Values estimated by a neural network for possibly hypothetical materials

Formula	Space group	System	Theory	Remark	Result
Ga$_{2}$Ag$_{2}$Se$_{3}$S	#5	Co-for-Ga substitution	an ML model of the study of a defect (r2SCAN, against HSE06's band edges)	further charges may be stable	formation energy of the defect with the Fermi level at mid-gap, under growth conditions that favour it 0.42 eV
byströmite (magnesium antimonate)	-	Sn-for-Sb substitution, in the growth regime where the defect forms most readily	ML-r2SCAN with HSE06 band edges	further charges may be stable	E$_{form}$ (E$_{F}$ at midgap) 1.56 eV
Ti$_{3}$Pb$_{2}$O$_{8}$	#12	Nb-for-Ti substitution	an ML model of the study of a defect (r2SCAN+rVV10, against HSE06's band edges)	further charges may be stable	formation energy of the defect with the Fermi level at mid-gap, under growth conditions that favour it 0.32 eV
ordered CdTe$_{0.2}$S$_{0.8}$	#119	P-for-S substitution, in the growth regime where the defect forms most readily	ML-r2SCAN+rVV10 with HSE06 band edges	further charges may be stable	E$_{form}$ (E$_{F}$ at midgap) 0.81 eV
Cd$_{2}$BaSb$_{2}$	#62	interstitial H	an ML model of the study of a defect (r2SCAN+rVV10, against HSE06's band edges)	further charges may be stable	formation energy of the defect with the Fermi level at mid-gap, under growth conditions that favour it 1.41 eV
MgP$_{2}$N$_{4}$	#82	Mg vacancy, in the growth regime where the defect forms most readily	ML-r2SCAN with HSE06 band edges	further charges may be stable	E$_{form}$ (E$_{F}$ at midgap) 2.26 eV
MoCoSeO$_{6}$	#18	Se-on-Mo antisite, in the growth regime where the defect forms most readily	ML-r2SCAN+rVV10 with HSE06 band edges	further charges may be stable	E$_{form}$ (E$_{F}$ at midgap) 1.29 eV
Al$_{2}$SeS$_{2}$	#12	F-for-S substitution, in the growth regime where the defect forms most readily	ML-r2SCAN with HSE06 band edges	further charges may be stable	E$_{form}$ (E$_{F}$ at midgap) 0.68 eV
Ca$_{2}$Si$_{2}$Sb$_{3}$P	#5	Ca-on-Sb antisite, in the growth regime where the defect forms most readily	ML-r2SCAN with HSE06 band edges	further charges may be stable	E$_{form}$ (E$_{F}$ at midgap) 2.14 eV
Nb$_{3}$LaO$_{9}$	#63	Hf-for-Nb substitution, in the growth regime where the defect forms most readily	ML-r2SCAN with HSE06 band edges	further charges may be stable	E$_{form}$ (E$_{F}$ at midgap) 0.02 eV
tungsten disulphide	#194	In-for-W substitution	an ML model of the study of a defect (r2SCAN+rVV10, against HSE06's band edges)	further charges may be stable	formation energy of the defect with the Fermi level at mid-gap, under growth conditions that favour it 3.41 eV
barium bismuth oxide	#148	O vacancy, in the growth regime where the defect forms most readily	ML-r2SCAN with HSE06 band edges	further charges may be stable	E$_{form}$ (E$_{F}$ at midgap) 0.53 eV